Machine-learning estimates, not calculations

Compound  Method  Remark  W_sep [J/m²]
R-3m PtCoO2(11-20) on Fm-3m ErSb(100)  ML-r²SCAN+rVV10  -  2.37
B2 TbMg (100)/hexagonal SrPd5 (0001) interface  ML-r²SCAN+rVV10  -  3.98
Cmcm YSi(010) on P3221 SiO2(10-10)  ML-r²SCAN+rVV10  this method failed a lab check: work of separation  2.76
fcc Cu (100)/tetragonal ZrAl3 (001) interface  ML-r²SCAN+rVV10  -  3.29
P-3m1 CaMg2N2(10-11) on R-3m RbPrSe2(10-11)  ML-r²SCAN+rVV10  -  0.43
rhombohedral B6As (10-11)/monoclinic BaBiO3 (10-1) interface  ML-r²SCAN+rVV10  -  3.61
monoclinic TaSb2 (20-1)/L12 VRh3 (100) interface  ML-r²SCAN+rVV10  -  3.22
hexagonal Be (0001)/orthorhombic ZrPtGe (001) interface  ML-r²SCAN+rVV10  -  3.25
Fm-3m MgSe(100) on Fm-3m PbSe(100)  ML-r²SCAN+rVV10  -  0.36
P63/m Nb3Se4(11-20) on P-3m1 Pd3P2S8(0001)  ML-r²SCAN+rVV10  this method failed a lab check: work of separation  0.28
cubic BaNbO3 (100)/tetragonal MnO2 (100) interface  ML-r²SCAN+rVV10  this method failed a lab check: work of separation  2.04
hexagonal WC (10-11)/trigonal Si3N4 (10-10) interface  ML-r²SCAN+rVV10  this method failed a lab check: work of separation  3.21
L12 NbIr3 (100)/orthorhombic antiperovskite Ba3GeO (010) interface  ML-r²SCAN+rVV10  this method failed a lab check: work of separation  1.71
cubic LaSn3 (111)/hexagonal Ru (10-10) interface  ML-r²SCAN+rVV10  -  3.28
rhombohedral Y2C (0001)/hexagonal YB2 (11-20) interface  ML-r²SCAN+rVV10  -  2.05
cubic SiC2N4 (100)/cubic RuSi (100) interface  ML-r²SCAN+rVV10  -  1.51